Surrogate-model predictions

Task: estimate the ML-HSE06 result for Si-site N with an adjacent Si vacancy [+1] in SiC (3C).
Answer: energy barrier for diffusion (excluding formation) 7.35 eV

Task: estimate the ML-predicted HSE06 result for a complex of Ca in place of one Hf atom and Zr replacing an O atom in HfZrO4 [Pc] (an ordered alloy).
Answer: binding energy of the neutral pair 6.44 eV

Task: estimate the estimated HSE06 result for Al substituting for Sn next to P replacing a Sn atom in rutile SnO2 [P42/mnm] (remark: shallow levels aren't counted).
Answer: +2/+1 ionization level above the VBM 0.17 eV

Q: What does estimated HSE06 give for the C_O-Cu_Hf pair in monoclinic HfO2?
A: The fixed-charge binding energy for C_O(-2) + Cu_Hf(-3) → C_O–Cu_Hf(-5) is -1.12 eV.

Task: estimate the estimated HSE06 result for B on the Si sublattice and Pd substituting for Si side by side in diamond cubic Si (remark: shallow levels aren't counted).
Answer: transition level for 0/-1 relative to the VBM 0.7 eV

Q: What does surrogate HSE06 give for a complex of arsenic on the nitrogen site and interstitial fluorine in wurtzite GaN (remark: shallow levels aren't counted)?
A: The ε(+1/-1) − E_V is 1.25 eV.

Q: What does ML-estimated HSE06 give for a nearest-neighbor pair of P substituting for Al and Cu in place of one Al atom in zinc-blende AlAs (remark: shallow levels aren't counted)?
A: The ε(0/-1) − E_V is 1.77 eV.

Q: What does ML-HSE06 give for the La_Zn-N_Se pair in zinc-blende ZnSe [F-43m]?
A: The complex binding energy with E_F at mid-gap is 0.82 eV.